Output of a DFT surrogate for real and hypothetical materials (not calculations):

crystal	space group	system	method	result
orthorhombic In2SbTi5	Fmmm, No. 69	neutral indium vacancy (V_In), In-rich	ML-r2SCAN+rVV10	energy of formation 2.59 eV
orthorhombic ReSiW5	Pnnm, No. 58	-	ML-r2SCAN	intraband plasma frequency 3.97 eV